Surrogate-model predictions

Within surrogate HSE06, the F interstitial adjacent to P substituting for Hf in monoclinic HfO2 (P21/c) is found to have a charge-conserving binding energy for P_Hf(+1) + F_i(+1) → P_Hf–F_i(+2) of 0.35 eV.